Values estimated by a neural network for known or invented materials.

We ran ML-r2SCAN+rVV10 with HSE06 band edges on a film of La$_2$TiO$_5$(001) on ferroelectric orthorhombic HfO$_2$(110) and found that its valence band discontinuity ΔE$_v$ (positive if higher in La$_2$TiO$_5$) is -0.10 eV.
When Pnma BaI2(100) on Pnma CsPbBr3(010) is calculated with ML-r2SCAN+rVV10 with HSE06 band edges, the valence band discontinuity ΔE$_v$ (positive if higher in BaI$_2$) is -0.62 eV.
We ran ML-r2SCAN+rVV10 with HSE06 band edges on P4/nmm LaOCl(001) on I4/mmm La2O2Te(101) and found that its valence band discontinuity ΔE$_v$ (positive if higher in LaOCl) is -4.72 eV.
When a film of Si$_3$Ge(110) [diamond structure (100)] on SiGe(110) is calculated with ML-r2SCAN+rVV10 with HSE06 band edges, the valence band discontinuity ΔE$_v$ (positive if higher in Si$_3$Ge) is -0.26 eV.
When a film of AgScSe$_2$(10$\bar{1}$0) on SnO(001), lattice match 2 is calculated with ML-r2SCAN+rVV10 with HSE06 band edges, the valence band discontinuity ΔE$_v$ (positive if higher in AgScSe$_2$) is -0.52 eV.
We ran ML-r2SCAN+rVV10 with HSE06 band edges on a film of SrP(10$\bar{1}$0) on BaO(100) and found that its valence band discontinuity ΔE$_v$ (positive if higher in SrP) is 2.25 eV.
When a film of InSe(0001) (P$\bar{6}$m2) on MgTe(10$\bar{1}$0) is calculated with ML-r2SCAN+rVV10 with HSE06 band edges, the valence band discontinuity ΔE$_v$ (positive if higher in InSe) is 0.07 eV.
When a film of PbSe(100) on AlInN$_2$(100) [wurtzite (11-20)] is calculated with ML-r2SCAN+rVV10 with HSE06 band edges, the valence band discontinuity ΔE$_v$ (positive if higher in PbSe) is 1.45 eV.
When a film of Sr$_2$NBr(10$\bar{1}$4) on HfSe$_3$(001), lattice match 2 is calculated with ML-r2SCAN+rVV10 with HSE06 band edges, the valence band discontinuity ΔE$_v$ (positive if higher in Sr$_2$NBr) is -0.02 eV.
We ran ML-r2SCAN+rVV10 with HSE06 band edges on Ibam SiS2(010) on P-4m2 InGaSb2(112) [zincblende (110)] and found that its valence band discontinuity ΔE$_v$ (positive if higher in SiS$_2$) is -2.48 eV.
We ran ML-r2SCAN+rVV10 with HSE06 band edges on a film of Si(111) on RuGa$_2$(001) and found that its valence band discontinuity ΔE$_v$ (positive if higher in Si) is -0.61 eV.
We ran ML-r2SCAN+rVV10 with HSE06 band edges on Fm-3m LiH(100) on Cm AlGa3N4(010) [wurtzite (11-20)] and found that its valence band discontinuity ΔE$_v$ (positive if higher in LiH) is -0.54 eV.
When Fm-3m SnF3(100) on Pmc21 AlGaN2(010) [wurtzite (10-10)] is calculated with ML-r2SCAN+rVV10 with HSE06 band edges, the valence band discontinuity ΔE$_v$ (positive if higher in SnF$_3$) is -0.38 eV.
We ran ML-r2SCAN+rVV10 with HSE06 band edges on a film of hexagonal CdSe(10$\bar{1}$0) on cubic ZnS(110) and found that its valence band discontinuity ΔE$_v$ (positive if higher in CdSe) is 0.52 eV.
We ran ML-r2SCAN+rVV10 with HSE06 band edges on a film of trigonal GeO$_2$(10$\bar{1}$1) on ferroelectric orthorhombic ZrO$_2$(100) and found that its valence band discontinuity ΔE$_v$ (positive if higher in GeO$_2$) is -0.73 eV.
When a film of InAs(110) on BaAl$_2$O$_4$(0001) is calculated with ML-r2SCAN+rVV10 with HSE06 band edges, the valence band discontinuity ΔE$_v$ (positive if higher in InAs) is 2.93 eV.
We ran ML-r2SCAN+rVV10 with HSE06 band edges on a film of cubic ZrO$_2$(111) on MoSe$_2$(0001) and found that its valence band discontinuity ΔE$_v$ (positive if higher in ZrO$_2$) is -2.46 eV.
We ran ML-r2SCAN+rVV10 with HSE06 band edges on a film of CuBSe$_2$(101) on GdGaO$_3$(110) (remark: 4f levels left out) and found that its valence band discontinuity ΔE$_v$ (positive if higher in CuBSe$_2$) is 3.15 eV.
When a film of SrTiO$_3$(110) on PbSe(111) is calculated with ML-r2SCAN+rVV10 with HSE06 band edges, the valence band discontinuity ΔE$_v$ (positive if higher in SrTiO$_3$) is -2.95 eV.
We ran ML-r2SCAN+rVV10 with HSE06 band edges on Pm-3m SrTiO3(100) on R-3m RbLaO2(0001), fit 3 and found that its valence band discontinuity ΔE$_v$ (positive if higher in SrTiO$_3$) is -2.41 eV.
We ran ML-r2SCAN+rVV10 with HSE06 band edges on a film of HgF$_2$(100) on cubic LaAlO$_3$(110) and found that its valence band discontinuity ΔE$_v$ (positive if higher in HgF$_2$) is -1.26 eV.
When a film of perovskite CaSnO$_3$(010) on BaS$_3$(100) is calculated with ML-r2SCAN+rVV10 with HSE06 band edges, the valence band discontinuity ΔE$_v$ (positive if higher in CaSnO$_3$) is -2.24 eV.
We ran ML-r2SCAN+rVV10 with HSE06 band edges on C2/c NdB3O6(10-1) on Fm-3m CaTe(100) (remark: 4f levels left out) and found that its valence band discontinuity ΔE$_v$ (positive if higher in NdB$_3$O$_6$) is -3.54 eV.
We ran ML-r2SCAN+rVV10 with HSE06 band edges on a film of K$_2$MgH$_4$(001) on SrHfO$_3$(010) and found that its valence band discontinuity ΔE$_v$ (positive if higher in K$_2$MgH$_4$) is 0.49 eV.